CdS0.0625Se0.9375/GaSb heterojunction, coherently strained to (001)-oriented ZnSe0.25Te0.75; ML-HSE06 with spin–orbit coupling (remark: this method failed a lab check); VBO (CdS0.0625Se0.9375 − GaSb): -1.52 eV
In0.6875Ga0.3125As0.8125Sb0.1875/AlAs0.6875Sb0.3125 heterojunction, coherently strained to (110)-oriented InP; ML-HSE06 with spin–orbit coupling (remark: this method failed a lab check); VBO (In0.6875Ga0.3125As0.8125Sb0.1875 − AlAs0.6875Sb0.3125): 0.46 eV
Cd0.9375Mg0.0625Se/In0.0625Ga0.9375As0.875P0.125 heterojunction, coherently strained to (001)-oriented GaAs0.3125P0.6875; ML-HSE06 with spin–orbit coupling (remark: this method failed a lab check); VBO (Cd0.9375Mg0.0625Se − In0.0625Ga0.9375As0.875P0.125): -0.63 eV
Si0.28125Ge0.71875/Si0.90625Ge0.09375 heterojunction, coherently strained to (001)-oriented Si; ML-HSE06 with spin–orbit coupling (remark: this method failed a lab check); VBO (Si0.28125Ge0.71875 − Si0.90625Ge0.09375): 0.66 eV
Zn0.9375Cd0.0625S0.625Te0.375/GaAs0.0625P0.3125Sb0.625 heterojunction, coherently strained to (110)-oriented Ge; ML-HSE06 with spin–orbit coupling (remark: this method failed a lab check); VBO (Zn0.9375Cd0.0625S0.625Te0.375 − GaAs0.0625P0.3125Sb0.625): -1.18 eV
GaSb/In0.9375Al0.0625P0.625Sb0.375 heterojunction, coherently strained to (110)-oriented In0.85Ga0.15As; ML-HSE06 with spin–orbit coupling (remark: this method failed a lab check); VBO (GaSb − In0.9375Al0.0625P0.625Sb0.375): 0.47 eV
In0.8125Ga0.1875As0.5625P0.4375/In0.8125Al0.1875As0.6875P0.3125 on GaP(110); ML-HSE06 with spin–orbit coupling (remark: this method failed a lab check); VBO (In0.8125Ga0.1875As0.5625P0.4375 − In0.8125Al0.1875As0.6875P0.3125): 0.02 eV
GaAs/Zn0.125Cd0.875S heterojunction, coherently strained to (001)-oriented InP; ML-HSE06 with spin–orbit coupling (remark: this method failed a lab check); VBO (GaAs − Zn0.125Cd0.875S): 1.47 eV
Al0.75Ga0.25N/In0.3125Al0.3125Ga0.375N heterojunction, coherently strained to (0001)-oriented Al0.0625Ga0.9375N; ML-HSE06 with spin–orbit coupling (remark: this method failed a lab check); VBO (Al0.75Ga0.25N − In0.3125Al0.3125Ga0.375N): -0.57 eV
In0.5625Ga0.4375As/In0.3125Ga0.6875As0.75Sb0.25 heterojunction, coherently strained to (001)-oriented In0.875Al0.125P; ML-HSE06 with spin–orbit coupling (remark: this method failed a lab check); VBO (In0.5625Ga0.4375As − In0.3125Ga0.6875As0.75Sb0.25): -0.27 eV
GaSb/In0.25Al0.75As0.75Sb0.25 on InP(001); ML-HSE06 with spin–orbit coupling (remark: this method failed a lab check); VBO (GaSb − In0.25Al0.75As0.75Sb0.25): 0.97 eV
GaAs/In0.375Al0.625As heterojunction, coherently strained to (001)-oriented InP; ML-HSE06 with spin–orbit coupling (remark: this method failed a lab check); VBO (GaAs − In0.375Al0.625As): 0.47 eV
Hg0.0625Zn0.9375S0.375Te0.625/In0.4375Al0.5625As0.4375Sb0.5625 heterojunction, coherently strained to (001)-oriented InP; ML-HSE06 with spin–orbit coupling (remark: this method failed a lab check); VBO (Hg0.0625Zn0.9375S0.375Te0.625 − In0.4375Al0.5625As0.4375Sb0.5625): -0.67 eV
In0.125Al0.125Ga0.75As0.625P0.375/GaP heterojunction, coherently strained to (001)-oriented AlP; ML-HSE06 with spin–orbit coupling (remark: this method failed a lab check); VBO (In0.125Al0.125Ga0.75As0.625P0.375 − GaP): 0.44 eV
Al0.3125Ga0.6875As0.3125P0.6875/AlAs0.3125P0.6875 on GaAs(001); ML-HSE06 with spin–orbit coupling (remark: this method failed a lab check); VBO (Al0.3125Ga0.6875As0.3125P0.6875 − AlAs0.3125P0.6875): 0.42 eV
Si0.21875Ge0.75Sn0.03125/In0.3125Ga0.6875As0.25P0.75 on AlAs(001); ML-HSE06 with spin–orbit coupling (remark: this method failed a lab check); VBO (Si0.21875Ge0.75Sn0.03125 − In0.3125Ga0.6875As0.25P0.75): 0.71 eV